1. amorphous Si52Ta48 oxynitride with 24% N: ML-DFT-r2SCAN (remark: a learned potential made the glass) predicted gap with tail states 2.6 eV
2. C14H12O8S4 [P-1]: ML-r2SCAN+rVV10 formation energy -0.3 eV per atom
3. rock-salt MgO(100) covered by cubic SrHg(100), coincidence cell 2: ML-r2SCAN+rVV10 with HSE06 band edges (remark: this method failed a lab check) electron barrier 3.4 eV
4. Rb2MgPa2O7 [I4/mmm]: ML-DFT-r2SCAN hole mass 2.1 m_e
5. monolayer antimonene on an Os(0001) electrode: ML-r2SCAN+rVV10 unrelaxed work of separation 1.8 J/m²
6. Pt2FeP [Fmmm], (111) surface: ML-BEEF-vdW, on RPBE's structures adsorption energy of H by BEEF-vdW -0.3 eV
7. CdIn2Cl6 [R3], (10-11) surface: ML-r2SCAN+rVV10 ionization potential 6.8 eV
8. La7GeP5 [Cmcm], (011) surface: ML-r2SCAN+rVV10 work function 2.9 eV
9. tetragonal Cu2ZnSiTe4(001) covered by hexagonal Ru(0001): ML-r2SCAN+rVV10 with HSE06 band edges (remark: this method failed a lab check) electron barrier 0.5 eV
10. Ti23RuO48 [Cm]: ML-DFT-HSE06 electronic permittivity 5.3
11. crystalline IrFe deposited on a-HfO2: ML-DFT-r2SCAN (remark: a learned potential made the glass; this method failed a lab check) effective work function 4.7 eV
12. Nb7Mo5 [P4/mmm]: ML-DFT-r2SCAN bulk modulus 215 GPa
13. hexagonal Tb(0001)/chalcopyrite MgGeAs2(110) junction: ML-r2SCAN+rVV10 (remark: this method failed a lab check) work of separation 2.6 J/m²
14. RuPo2Se4 [P-1]: ML-DFT-r2SCAN hole mass 0.7 m_e
15. CdZn4P2O8(O2) [C2221]: ML-DFT-r2SCAN formation energy -2.0 eV per atom
16. a-Tm0.5Zn0.5O0.91As0.23 gate dielectric on 4H-SiC: ML-r2SCAN with hybrid band edges (remark: a learned potential made the glass; this method failed a lab check; 4f levels left out) electron barrier -0.7 eV
17. ScIn2GaIr [Pm-3m]: ML-DFT-r2SCAN shear modulus 37 GPa
18. Fd-3m Ge(100) on Cmcm Ta3N5(001): ML-r2SCAN+rVV10 with HSE06 band edges valence offset (film less substrate) 2.0 eV
19. PbZr0.25Sn0.75O3–Ba0.5Sr0.5ZrO3 heterointerface on a (001) PbSnO3 substrate: an ML model of a dielectric-dependent hybrid+SOC (remark: this method failed a lab check) electron barrier from the first layer into the second 1.0 eV
20. TaOsS4 homobilayer: ML-r2SCAN+rVV10 (remark: this method failed a lab check) work of separation 0.36 J/m²
21. monolayer MoSSe (S side down) on PtTe: ML-r2SCAN+rVV10 with HSE06 band edges (remark: this method failed a lab check) electron barrier 0.6 eV
22. SrY11Ta5Ga2GeO34 [P-1]: ML-DFT-r2SCAN predicted band gap 2.8 eV
23. C13H19P3O2 [P21]: ML-r2SCAN+rVV10 hole mass 9 m_e
24. TiIr3 deposited on InAlAs2(110): ML-r2SCAN with HSE06 band edges (remark: this method failed a lab check) electron barrier 0.5 eV